Within ML-r²SCAN+rVV10, a film of scandium trialuminide (111) on lanthanum aluminate (10−14) (remark: this method failed a lab check) is found to have a work of interfacial separation per unit area of 1.27 J m-2.
MgCr2O2(PO4)2 (Fddd) was studied in ML-HSE06, where its predicted energy gap equals 0.27 eV.
Within ML-r2SCAN, NaSiTaO5 (Imm2) is found to have a valence-band hole effective mass of 2.56 m₀.
The point defect I_S in orthorhombic silver gallium sulfide was studied in ML-HSE06 (remark: further charges may be stable), where its transition level ε(0/-) measured from the VBM equals 2.29 eV.